A fitted model's guesses for real and hypothetical materials (not calculations)

Hg$_3$K$_2$S$_4$ (space group Ibam) by ML-r2SCAN+rVV10 -> cohesive energy with SOC 2.47 eV atom⁻¹
Br$_3$CsYb (space group Pnma) by ML-r2SCAN+rVV10 -> cohesive energy with SOC 3.58 eV atom⁻¹
Rh2WNiC (space group P4/mmm) by ML-DFT-r2SCAN -> cohesive energy with SOC 6.03 eV atom⁻¹
Sr₂Er₃ZnCoPt₈ (space group Pmm2) by ML-DFT-r2SCAN -> cohesive energy with SOC 5.17 eV atom⁻¹
GeNi$_{22}$Pd$_4$Si$_2$WY$_4$ (space group P4/mmm) by ML-DFT-r2SCAN -> cohesive energy with SOC 4.88 eV atom⁻¹
MnSc$_4$Si (space group C2/c) by ML-DFT-r2SCAN -> cohesive energy with SOC 4.27 eV atom⁻¹
GeNi$_7$Rh$_8$Sb$_{16}$Sr$_8$ (space group P2/m) by ML-DFT-r2SCAN -> cohesive energy with SOC 3.97 eV atom⁻¹
B3AuO8 (space group C2/m) by ML-r2SCAN+rVV10 -> cohesive energy with SOC 5.43 eV atom⁻¹
Ag$_3$HfNaS$_4$ (space group P-43m) by ML-r2SCAN+rVV10 -> cohesive energy with SOC 4.12 eV atom⁻¹
AsBiPdSr (space group P4/nmm) by ML-r2SCAN+rVV10 -> cohesive energy with SOC 3.57 eV atom⁻¹
Au$_8$Ga$_2$In$_3$ (space group C2/m) by ML-DFT-r2SCAN -> cohesive energy with SOC 3.26 eV atom⁻¹
C$_{12}$H$_{12}$BiI$_3$N$_2$ (space group P-1) by ML-r2SCAN+rVV10 -> cohesive energy with SOC 4.60 eV atom⁻¹
AsSeSi$_2$TaZr (space group P4/nmm) by ML-DFT-r2SCAN -> cohesive energy with SOC 5.50 eV atom⁻¹
S$_6$TaTi$_2$ (space group C2/m) by ML-r2SCAN+rVV10 -> cohesive energy with SOC 5.42 eV atom⁻¹
Co$_3$Pt$_{13}$ (space group Amm2) by ML-DFT-r2SCAN -> cohesive energy with SOC 5.11 eV atom⁻¹
Ga$_4$IrRh$_3$Y$_2$ (space group P-4m2) by ML-DFT-r2SCAN -> cohesive energy with SOC 4.99 eV atom⁻¹
Hf4C2SbS (space group P-6m2) by ML-DFT-r2SCAN -> cohesive energy with SOC 6.73 eV atom⁻¹
Sc$_6$Se$_5$Sn (space group C2/m) by ML-r2SCAN+rVV10 -> cohesive energy with SOC 5.11 eV atom⁻¹
Ga$_3$K$_2$P$_2$Pb$_2$Se$_{12}$ (space group P-1) by ML-r2SCAN+rVV10 -> cohesive energy with SOC 3.21 eV atom⁻¹
AgRaScSe$_3$ (space group Cmcm) by ML-r2SCAN+rVV10 -> cohesive energy with SOC 4.43 eV atom⁻¹
Pd$_3$SnSr$_2$ (space group R-3m) by ML-DFT-r2SCAN -> cohesive energy with SOC 3.87 eV atom⁻¹
Bi4N3 (space group R-3m) by ML-r2SCAN+rVV10 -> cohesive energy with SOC 2.86 eV atom⁻¹
ScFeSe4 (space group P2/m) by ML-r2SCAN+rVV10 -> cohesive energy with SOC 4.06 eV atom⁻¹
CsSnSe2S (space group P-1) by ML-r2SCAN+rVV10 -> cohesive energy with SOC 3.31 eV atom⁻¹